Machine-learning estimates, not calculations

bixbyite Y2O3, substitutional P on the Y site paired with a vacancy left by a missing O atom at nearest-neighbour distance; ML-estimated HSE06; energy released by the reaction P_Y(-2) + v_O(0) → P_Y–v_O(-2): 1.63 eV
monoclinic HfO2 [P21/c], Be on the Hf sublattice in the first coordination shell of the Cu_Hf substitutional defect; ML-HSE06; association energy for Be_Hf(-2) + Cu_Hf(-1) → Be_Hf–Cu_Hf(-3): 0.56 eV
alpha-Al2O3 [R-3c], one Fe atom in place of a host Al atom directly beside Li at an interstitial site; surrogate HSE06 (remark: shallow levels aren't counted); transition level above valence band (+3/+2): 0.08 eV
silicon, Pd on the Si sublattice with Pd occupying one Si site as its nearest neighbour; ML-predicted HSE06 (remark: shallow levels aren't counted); energy of the +1/0 transition above the valence band top: 0.27 eV
zinc-blende SiGe, Pd_Si-S_Si pair, an ordered alloy; surrogate HSE06 (remark: shallow levels aren't counted); transition level above valence band (+2/+1): 0.08 eV
quartz-type GeO2, Al_Ge-Be_Ge pair; ML-predicted HSE06 (remark: shallow levels aren't counted); transition level for 0/-1 relative to the VBM: 2.03 eV
rock-salt MgO, nearest-neighbor pair of interstitial Co and a vacant O site; ML-predicted HSE06; binding energy of the complex formed via v_O(+1) + Co_i(+2) → v_O–Co_i(+3): -0.3 eV
wurtzite GaN, single S atom replacing N paired with an interstitial K atom at nearest-neighbour distance; ML-estimated HSE06; binding energy (positive if they attract) (Fermi level at the conduction band's bottom): -0.45 eV
monoclinic ZrO2, nearest-neighbour configuration of an extra Cu atom between lattice sites and the O interstitial; estimated HSE06; binding energy for Cu_i(+2) + O_i(-2) → Cu_i–O_i(0): 1.27 eV
β-Si3N4, complex of Ge occupying one Si site and one C atom in an interstitial position at nearest-neighbour separation; ML-HSE06; binding energy in the neutral charge state: 0.27 eV
hafnon, HfSiO4, As at a site normally held by O and B substituting for Si side by side; ML-predicted HSE06; complex binding energy for total charge +2: 3.9 eV
B4 ZnO, interstitial Cr as a nearest neighbour of a vacancy on the Zn sublattice; ML-predicted HSE06 (remark: shallow levels aren't counted); position of the +1/0 level above the VBM: 1.17 eV
bixbyite In2O3, nearest-neighbour configuration of the Be_In substitutional defect and a vacancy on the In sublattice; ML-HSE06; binding energy (positive if they attract) (Fermi level at the conduction band's bottom): -0.75 eV
rhombohedral LaAlO3, Na at an interstitial site paired with the Ge-on-Al substitution at nearest-neighbour distance; surrogate HSE06; binding energy (positive if they attract) (Ge_Al(+1) + Na_i(+1) → Ge_Al–Na_i(+2)): -0.07 eV
wurtzite AlN [P63mc], As_N-Be_i complex; ML-HSE06; pair binding energy for a Fermi level at mid-gap: 0.39 eV
CdTe, Si(i) carrying total charge +4, zinc-blende; ML-estimated HSE06; migration enthalpy: 1.38 eV